Surrogate-model predictions

## SiO$_2$(100) [I$\bar{4}$2d]/tetragonal Sr$_4$As$_2$O(001) junction
ML-r²SCAN+rVV10 results
W$_{sep}$: 2.02 J m-2

## Sb(0001) deposited on NaTaO$_3$(010) (orthorhombic perovskite type)
ML-r²SCAN+rVV10 results
remark: this method failed a lab check: a work of adhesion's change between two substrates
W$_{sep}$: 0.31 J m-2

## Pm-3m LaCd(110) on P63/mmc Ti2GaN(0001)
ML-r²SCAN+rVV10 results
W$_{sep}$: 2.84 J m-2

## tetragonal TeO$_2$(100)/orthorhombic BeSiN$_2$(010) junction
ML-r²SCAN+rVV10 results
W$_{sep}$: 1.38 J m-2

## tetragonal Zr$_3$Te(110)/CsCl-type LiTl(110) junction
ML-r²SCAN+rVV10 results
W$_{sep}$: 2.28 J m-2

## fcc Al(100)/β-BeO$_2$H$_2$(001) junction
ML-r²SCAN+rVV10 results
remark: this method failed a lab check: work of separation
W$_{sep}$: 0.38 J m-2

## rhombohedral Ni$_3$S$_2$(10$\bar{1}$1)/tetragonal SrHCl(001) junction
ML-r²SCAN+rVV10 results
remark: this method failed a lab check: work of separation
W$_{sep}$: 0.69 J m-2

## Pm-3m YAg(111) on Fm-3m NaI(110)
ML-r²SCAN+rVV10 results
remark: this method failed a lab check: work of separation
W$_{sep}$: 0.65 J m-2